| Crystal | Symmetry | Case | Theory | E_vac − E_VBM [eV] |
|---|---|---|---|---|
| AgYSiO4(0 0 1) surface | P21/c | from the bulk band edges | ML-r²SCAN | 5.94 |